Rough figures, taken from calculations and perturbed at random.

Turning to Ag$_\text{i}$ diffusion in AlAs (q = +1), the approximate DFT-HSE06 energy barrier for three-dimensional migration amounts to 0.86 eV.
The approximate DFT-HSE06 result for the energy barrier for three-dimensional migration of the Cl–vacancy pair moving on the O sublattice in rutile GeO$_2$ (q = +3) (remark: The guest and the vacancy have formal charges of one sign, so they may repel, and be kept together only by the definition) is about 1.8 eV.
The entry for Zr migration by the interstitial mechanism in Sc2O3 (Ia-3, bixbyite, charge +4) records the approximate DFT-r2SCAN energy barrier for three-dimensional migration as about 3.0 eV.
This section concerns Br$_\text{i}$ diffusion in AlAs (q = -1), whose energy barrier for three-dimensional migration in approximate DFT-r2SCAN is 0.60 eV.
Going by approximate DFT-HSE06, the energy barrier for three-dimensional migration for Ga$_\text{i}$ diffusion in ZnSe (q = +1) should be 0.47 eV.
Using approximate DFT-HSE06, we find that the migration barrier within the (0 0 1) plane for Ta$_\text{i}$ diffusion in GaN (q = +2, unpaired electrons: 1) is about 1.14 eV.
The energy barrier for three-dimensional migration that approximate DFT-HSE06 assigns to As migration by the interstitial mechanism in Y3Al5O12 (Ia-3d, garnet, charge -1) (remark: In r2SCAN a form with the displaced host atom further from the guest, or the host further rearranged, lies up to 0.4 eV below the lowest compact form; The lowest form's or the saddle's largest moves, in the smaller cell and then in HSE06, add up to over 0.8 Å, so HSE06's value is less sure) is 1.00 eV.
For the Se–vacancy pair moving on the As sublattice in AlAs (q = -2), we find the approximate DFT-HSE06 energy barrier for three-dimensional migration to be 3.11 eV.
Within approximate DFT-r2SCAN, the energy barrier for three-dimensional migration for Ga migration by the vacancy mechanism in InP (F-43m, zinc-blende, on In's site, paired with a vacancy of In, charge -3) comes to about 2.0 eV.
For Ru$_\text{i}$ diffusion in zircon-type ZrSiO$_4$ (q = +1, unpaired electrons: 1) (remark: If the spin changes on the way, to 3 unpaired electrons, the barrier in r2SCAN could be as low as 1.00 eV; If the spin changes on the way, to 3 unpaired electrons, the barrier in HSE06 could be as low as 1.02 eV), approximate DFT-r2SCAN gives the E$_m$ (along [0 0 1] and possibly other directions) as 1.4 eV.
For Ga$_\text{i}$ diffusion in fluorite-type CaF$_2$ (q = +3) (remark: r2SCAN's barrier changed by -0.60 eV from the smaller supercell to the larger, so it may not be converged in the cell's size), the energy barrier for three-dimensional migration at the approximate DFT-HSE06 level of theory is 1.58 eV.
Q: What is the approximate DFT-HSE06 E$_m$ (along [1 0 0] and possibly other directions) for Cl migration by the vacancy mechanism in WS2 (P63/mmc, bulk 2H, on S's site, paired with a vacancy of S, charge +1) (remark: At the highest saddle the closed shell isn't the lowest electronic state)? A: 3.55 eV.
Approximate DFT-HSE06 predicts the E$_{mig}$ along [0 1 0] for Cl migration by the vacancy mechanism in Al2O3 (C2/m, θ-phase, on O's site, paired with a vacancy of O, charge +1) (remark: At the highest saddle the closed shell isn't the lowest electronic state) to be 4.80 eV.
Evaluating the E$_{mig}$ along [0 1 0] for Ag$_\text{i}$ diffusion in β-Ga$_2$O$_3$ (q = +1) with approximate DFT-HSE06 gives 0.1 eV.
System: Ti migration by the vacancy mechanism in Sc2O3 (Ia-3, bixbyite, on Sc's site, paired with a vacancy of Sc, charge -2); functional: approximate DFT-r2SCAN; energy barrier for three-dimensional migration: about 3.09 eV.
Note that the approximate DFT-r2SCAN energy barrier for three-dimensional migration for Zr$_\text{i}$ diffusion in GaAs (q = +1, unpaired electrons: 3) (remark: If the spin changes on the way, to 1 unpaired electrons, the barrier in r2SCAN could be as low as 1.26 eV) is about 2.01 eV.
The energy barrier for three-dimensional migration for the Ga–vacancy pair moving on the Si sublattice in Si (q = 0, unpaired electrons: 1), according to approximate DFT-HSE06, is about 1.6 eV.
